Approximate values from a learned model.

ML-r2SCAN run on tetragonal Zn4MoRh5 intermetallic (P4/mmm) finished: bulk modulus = 205 GPa
ML-r2SCAN and r2SCAN+rVV10 run on trigonal YAgS2 (yttrium silver sulfide) (P3m1) finished: static dielectric constant = 13.7
ML-r2SCAN run on Ti6Sn5 (Ibam), (010) surface finished: work function = 4.35 eV
ML-r2SCAN run on tetragonal Mn3Si5 (manganese silicide) (P-4n2), (001) facet finished: work function = 4.33 eV
ML-r2SCAN+rVV10 with HSE06 band edges run on cuprite Cu2O(110) covered by orthorhombic ScAlO3(100) finished: valence offset (film less substrate) = -2.89 eV
ML-r2SCAN+rVV10 run on 1L WSSe (S side down) contacted by HfN(100) finished: unrelaxed work of separation = 1.42 J/m²
ML-HSE06 run on Mg6TeSe5 (C2/m) finished: estimated band gap = 2.34 eV
ML-r2SCAN+rVV10 run on hexagonal manganese(II) telluride (MnTe) (P6_3/mmc), neutral Te vacancy, tellurium chemical potential at its upper limit finished: formation energy = 3.21 eV
ML-r2SCAN run on amorphous La74Bi16Ge10 oxide (remark: a learned potential made the glass) finished: static dielectric constant = 24.0
ML-r2SCAN run on orthorhombic BaCaAu3 intermetallic (Cmcm), (131) facet finished: adsorption energy of F by r2SCAN = -2.41 eV
ML-RPBE run on monoclinic PbSn2O6 (lead tin oxide) (C2/m), (10-1) facet finished: adsorption energy of H by RPBE = -1.75 eV
ML-r2SCAN+rVV10 with HSE06 band edges run on cubic InAl3Sb4 (indium aluminum antimonide) (P-43m), Hf replacing In (remark: further charges may be stable) finished: transition level above valence band (0/-1) = 1.40 eV
ML-r2SCAN+rVV10 run on orthorhombic Sr4Sn2Se9 (strontium tin selenide) (Pbam) finished: hole mass = 1.96 m_e
ML-r2SCAN+rVV10 with HSE06 band edges run on Cu3Au(111) on ZrO2(001) (tetragonal zirconia structure) finished: electron barrier = 1.23 eV
ML-r2SCAN+rVV10 run on Ba(110) on a ruthenium diboride-type RuB2(110) substrate (remark: this method failed a lab check) finished: work of separation = 2.40 J/m²
ML-r2SCAN+rVV10 with HSE06 band edges run on orthorhombic germanium(II) oxide (GeO) (Pca2_1), Fe replacing Ge, under the most favorable growth conditions for the defect (remark: further charges may be stable) finished: formation energy with Fermi level in mid gap = 1.41 eV
ML-r2SCAN+rVV10 run on orthorhombic TaCoSi (tantalum cobalt silicide) (Ima2), (100) facet finished: ionization potential = 4.63 eV
ML-RPBE run on orthorhombic BaLaHgTe3 (barium lanthanum mercury telluride) (Pnma), (102) facet finished: adsorption energy of C by RPBE = 4.23 eV
ML-HSE06 run on hexagonal CuSi2NiO6(11-21) surface (P-62m), from the bulk band edges finished: ionization potential = 8.06 eV
ML-r2SCAN+rVV10 run on Sb(0001) on a rock salt-type TaC(001) substrate (remark: this method failed a lab check) finished: work of separation = 0.72 J/m²
ML-r2SCAN+rVV10 run on non-crystalline MgBCN (atomic ratio Mg:B:C:N = 60:25:9:6, ρ = 2.080 g/cm³) (remark: a learned potential made the glass) finished: Young's modulus = 73 GPa
an ML model of a learned potential run on amorphous Si30Se70 finished: density = 3.08 g/cm³
ML-r2SCAN and r2SCAN+rVV10 run on monoclinic Ca3Pa2MgP6 (calcium protactinium magnesium phosphide) (C2/m) finished: static dielectric constant = 26.1
ML-r2SCAN run on Tc solute in Al at 800 K finished: free energy of segregation to grain boundaries = -0.27 eV
ML-r2SCAN+rVV10 run on non-crystalline In–Sn–Ge–Ti–O (15.4 at.% In, 8.6 at.% Sn, 6.5 at.% Ge, 5.4 at.% Ti and 64.1 at.% O) (remark: a learned potential made the glass) finished: Young's modulus = 108 GPa
ML-r2SCAN, quasi-harmonic to first order run on scheelite holmium orthovanadate finished: mean linear thermal expansion at 300 K by r2SCAN = 6.8 10⁻⁶/K
ML-r2SCAN+rVV10 run on Na2MgNp2Se6 (C2/m) finished: electron effective mass = 9.9 m_e
ML-r2SCAN+rVV10 with HSE06 band edges run on cubic CoAl2O4(100) covered by cubic Rb3AuO(110), lattice match 2 finished: valence offset (film less substrate) = 1.79 eV
ML-HSE06 run on tetragonal Pt2AgY5SrS11 (P4_2/mcm) finished: estimated band gap = 1.39 eV
ML-r2SCAN run on orthorhombic W2MnC3 (tungsten manganese carbide) (Immm) finished: bulk modulus = 312 GPa
ML-r2SCAN with HSE06 band edges run on BaY4Si5O17 (P21/m), Ta on Y's site (remark: further charges may be stable) finished: transition level above valence band (0/-1) = 6.18 eV
ML-r2SCAN run on orthorhombic Nd4GeO8 (Pnma) finished: electron effective mass = 0.61 m_e